Estimates for ideal, clean interfaces

estimated r²SCAN+rVV10 predicts that VIr3(111) grown on NdCd(100) has a work of separation (WoS) of 3.8 J/m².

estimated r²SCAN+rVV10 gives Os(0001)/NiSi2(111) (remark: this method has passed no lab check, and failed one on pairs that react) an interfacial cleavage energy of 4.16 J/m².

estimated r²SCAN+rVV10 gives Fm-3m Na2O(110) on I-42d ZnSnP2(100) a work of separation (WoS) of 0.7 J/m².

estimated r²SCAN+rVV10 predicts that P21/c Co2Al9(001) on P63/mmc Tc(10-10) has a work of separation (WoS) of 4.31 J/m².